# Predictions of a model fitted to DFT for materials that may not exist

Compound	Symmetry	Case	Theory	Remark	Result
HfW on a-Al2O3, with 2 O/nm² at the interface	-	-	ML-r2SCAN	a learned potential made the glass; this method failed a lab check	effective workfunction Φ_eff 3.8 eV
C13H22O	P-1	-	ML-r2SCAN+rVV10	-	incompressibility 12 GPa
Ba4LuYGa2O10	P-1	(001) surface	ML-r2SCAN	-	VBM depth below vacuum 4.5 eV
α-cristobalite-structured SiO2(101)–TiAl(101) interface	-	-	ML-r2SCAN+rVV10	this method failed a lab check	work of separation 0.3 J/m2
In0.625Al0.375As0.75Sb0.25–In0.4375Al0.5625As0.5625Sb0.4375 heterointerface on Zn0.6875Cd0.3125Te(110)	-	-	ML-HSE06 + SOC	this method failed a lab check	VBM of the first layer relative to the second layer 0.0 eV
Mo4Bi11YTe4O42	P1	-	ML-r2SCAN+U	-	estimated band gap 2.3 eV
NiSr2O4 (041)	Pbam	from the bulk band edges	ML-r2SCAN+U	-	VBM depth below vacuum 4.3 eV
Ti2Pd2Cu3	C2	-	ML-r2SCAN	-	shear modulus G 56 GPa
Mn3Zr on a-HfO2, with 4.5 O/nm² at the interface	-	-	ML-r2SCAN	a learned potential made the glass	rigid work of separation 3.5 J/m2
MnRbAt3	P6_3cm	-	ML-r2SCAN+U+rVV10	-	shear modulus G 5 GPa
Ag3NbS4	P-43m	V on Nb's site	ML-HSE06	further charges may be stable	(0/−1) level relative to the valence band maximum 1.6 eV
Al6BaO12	P1	-	ML-r2SCAN	-	formation energy from the elements -2.9 eV/atom